Surrogate-model predictions

compound  space group  system  theory  remark  result
ZnSe  -  complex of a cobalt interstitial defect and molybdenum incorporated on the zinc sublattice  estimated DFT-HSE06  shallow levels aren't counted  (3+/2+) defect level above the top of the valence band 0.13 eV
AlN  -  complex of strontium incorporated on the aluminum sublattice and carbon incorporated on the aluminum sublattice  estimated DFT-HSE06  shallow levels aren't counted  (3-/4-) defect level above the top of the valence band 5.57 eV
2H-MoS₂  No. 194  complex of zirconium incorporated on the molybdenum sublattice and calcium incorporated on the molybdenum sublattice  ML-estimated DFT-HSE06  shallow levels aren't counted  (2-/3-) defect level above the top of the valence band 1.19 eV
rutile TiO2  P42/mnm  As on Ti's site next to Nb on Ti's site  ML-estimated DFT-HSE06  shallow levels aren't counted  (2+/0) defect level above the top of the valence band 2.74 eV
alpha-Al₂O₃  No. 167  complex of a carbon interstitial defect and rhenium incorporated on the aluminum sublattice  surrogate DFT-HSE06  shallow levels aren't counted  acceptor ionization energy (0/-) 4.97 eV
HfO2  Pca21  Be on Hf's site next to Si on Hf's site  ML-predicted DFT-HSE06  shallow levels aren't counted  (2+/+) defect level above the top of the valence band 0.58 eV
h-BN  P63/mmc  Cd on B's site next to interstitial vanadium (V, which isn't a vacancy)  ML-predicted DFT-HSE06  shallow levels aren't counted  (2+/+) defect level above the top of the valence band 0.17 eV
AlAs  -  complex of the arsenic vacancy and gallium incorporated on the aluminum sublattice  ML-DFT-HSE06  shallow levels aren't counted  (+/0) defect level above the top of the valence band 1.34 eV
GaP  -  complex of a cobalt interstitial defect and beryllium incorporated on the gallium sublattice  ML-DFT-HSE06  shallow levels aren't counted  acceptor ionization energy (0/-) 2.22 eV
beta-Ga₂O₃  No. 12  complex of arsenic incorporated on the oxygen sublattice and arsenic incorporated on the oxygen sublattice  ML-predicted DFT-HSE06  shallow levels aren't counted  (6+/4+) defect level above the top of the valence band 0.53 eV
baddeleyite (ZrO₂)  -  complex of a carbon interstitial defect and gallium incorporated on the zirconium sublattice  surrogate DFT-HSE06  shallow levels aren't counted  (-/3-) defect level above the top of the valence band 3.95 eV
cubic Sc₂O₃  -  complex of strontium incorporated on the scandium sublattice and fluorine incorporated on the oxygen sublattice  surrogate DFT-HSE06  shallow levels aren't counted  (-/2-) defect level above the top of the valence band 5.57 eV
Si  -  complex of a silicon self-interstitial and silver on a lattice site  surrogate DFT-HSE06  shallow levels aren't counted  (+/0) defect level above the top of the valence band 0.67 eV
zinc-blende InP  F-43m  Sr on In's site next to a vacancy of In  ML-predicted DFT-HSE06  shallow levels aren't counted  (-/2-) defect level above the top of the valence band 1.06 eV
3C-SiC  F-43m  Al on C's site next to Zr on Si's site  ML-estimated DFT-HSE06  shallow levels aren't counted  (2+/+) defect level above the top of the valence band 0.44 eV
2H-WS₂  -  complex of a chromium interstitial defect and silicon incorporated on the sulfur sublattice  ML-estimated DFT-HSE06  shallow levels aren't counted  (2+/+) defect level above the top of the valence band 0.01 eV
sinoite (Si₂N₂O)  -  complex of a hydrogen interstitial defect and copper incorporated on the silicon sublattice  estimated DFT-HSE06  shallow levels aren't counted  (2-/4-) defect level above the top of the valence band 6.31 eV
GaN  -  complex of magnesium incorporated on the gallium sublattice and arsenic incorporated on the gallium sublattice  surrogate DFT-HSE06  shallow levels aren't counted  (+/-) defect level above the top of the valence band 2.93 eV
monoclinic HfZrO₄  No. 7  complex of scandium incorporated on the hafnium sublattice and lutetium incorporated on the zirconium sublattice, an ordered alloy  ML-predicted DFT-HSE06  shallow levels aren't counted  (0/2-) defect level above the top of the valence band 1.15 eV
diamond (C)  -  complex of a potassium interstitial defect and a carbon vacancy  estimated DFT-HSE06  shallow levels aren't counted  acceptor ionization energy (0/-) 2.46 eV
rutile SnO₂  -  complex of gallium incorporated on the tin sublattice and beryllium incorporated on the tin sublattice  surrogate DFT-HSE06  shallow levels aren't counted  (+/0) defect level above the top of the valence band 0.54 eV
hexagonal La₂O₃  No. 164  complex of carbon incorporated on the lanthanum sublattice and aluminum incorporated on the lanthanum sublattice  ML-DFT-HSE06  shallow levels aren't counted  (5-/6-) defect level above the top of the valence band 5.15 eV
beta-Si₃N₄  No. 176  complex of rhenium incorporated on the silicon sublattice and boron incorporated on the silicon sublattice  ML-predicted DFT-HSE06  shallow levels aren't counted  (2-/3-) defect level above the top of the valence band 5.64 eV
tetragonal ZrSiO₄  No. 141  complex of carbon incorporated on the silicon sublattice and arsenic incorporated on the zirconium sublattice  surrogate DFT-HSE06  shallow levels aren't counted  (2+/+) defect level above the top of the valence band 0.51 eV
romarchite (SnO)  -  complex of silicon incorporated on the oxygen sublattice and aluminum incorporated on the tin sublattice  ML-predicted DFT-HSE06  shallow levels aren't counted  (5+/3+) defect level above the top of the valence band 0.03 eV
cubic Y₂O₃  -  complex of a lithium interstitial defect and titanium incorporated on the yttrium sublattice  ML-DFT-HSE06  shallow levels aren't counted  (3+/2+) defect level above the top of the valence band 0.05 eV
zinc-blende ZnS  F-43m  F on S's site next to interstitial N  surrogate DFT-HSE06  shallow levels aren't counted  (2+/+) defect level above the top of the valence band 0.25 eV
zinc-blende SiGe  F-43m  interstitial Fe next to interstitial Li, an ordered alloy  estimated DFT-HSE06  shallow levels aren't counted  (2+/+) defect level above the top of the valence band 0.18 eV
α-quartz SiO2  P3221  P on O's site next to a vacancy of O  ML-predicted DFT-HSE06  shallow levels aren't counted  (2+/+) defect level above the top of the valence band 1.32 eV
MgO  -  complex of scandium incorporated on the magnesium sublattice and indium incorporated on the magnesium sublattice  surrogate DFT-HSE06  shallow levels aren't counted  acceptor ionization energy (0/-) 6.38 eV
CuAu-I ordered InGaAs2  P-4m2  Sn on In's site next to interstitial Mn, an ordered alloy  ML-predicted DFT-HSE06  shallow levels aren't counted  (2+/+) defect level above the top of the valence band 0.21 eV